Machine-learning estimates, not calculations

estimated r2SCAN+rVV10 gives cubic GaAs(110) on a CaFe2O4-type SrY2O4(001) substrate a work of separation W_sep of 0.78 J/m^2.